Machine-learning estimates, not calculations

compound  symmetry  system  theory  remark  result
4H-SiC  P63mc  As on Si's site next to Au on C's site  ML-estimated HSE06  shallow levels aren't counted  transition level above valence band (+2/+1) 0.32 eV
o-HfO2  Pca21, no. 29  complex formed by a Ca-for-Hf substitution and an interstitial Fe atom  estimated HSE06  -  binding energy (positive if they attract) (Ca_Hf(-1) + Fe_i(+3) → Ca_Hf–Fe_i(+2)) 2.01 eV